Rough figures, taken from calculations and perturbed at random

Crystal	Space group	Case	Method	Remark	Result
monoclinic HfO2	P21/c	nearest-neighbor pair of Y in place of one Hf atom and a Si_Hf substitution	approximate HSE06	the host may rearrange around Si_Hf–Y_Hf(+1)	position of the +2/+1 level above the VBM 0.09 eV
α-Al2O3	-	nearest-neighbour pair of Cl at a site normally held by O and substitutional Ge on the Al site	approximate HSE06	-	fixed-charge binding energy (q = +2) -0.3 eV
silicon	-	nearest-neighbor pair of a carbon atom at an interstitial site and gold replacing a silicon atom	approximate HSE06	Au_Si–C_i can rearrange into a lower defect	fixed-charge binding energy for Au_Si(-1) + C_i(-1) → Au_Si–C_i(-2) 1.55 eV
GaN	P63mc	F on interstitial sites, q = -1, wurtzite	approximate HSE06	-	rate-limiting migration barrier (along [0 0 1]) 2.45 eV
β-Ga2O3	-	C on O's site next to Fe on Ga's site	approximate HSE06	the host may rearrange around C_O–Fe_Ga(+6); C_O–Fe_Ga(+6) may not be converged; the host may rearrange around C_O–Fe_Ga(+5); C_O–Fe_Ga(+5) may not be converged	transition level above valence band (+6/+5) 1.24 eV
monoclinic ZrO2	-	F at an O site next to Si substituting for Zr	approximate HSE06	-	equilibrium binding energy at mid-gap 0.13 eV
zinc-blende InP	-	Cd_In-H_i complex	approximate HSE06	-	neutral complex dissociation energy 2.18 eV
4H-SiC	P63mc	P on Si's site next to vanadium (V, which isn't a vacancy) on Si's site	approximate HSE06	-	complex binding energy (positive if bound) for P$_{Si}^{•}$ + vanadium$_{Si}$′ ⇌ (P$_{Si}$-vanadium$_{Si}$)$^{×}$ 0.07 eV